These calculated values have been blurred a little, so none is exact

We ran approximate HSE06 on In on Ga's site next to Si on Ga's site in beta-Ga2O3 [C2/m] and found that its pair binding energy for neutral defects (isolated defects minus complex) is 0.12 eV.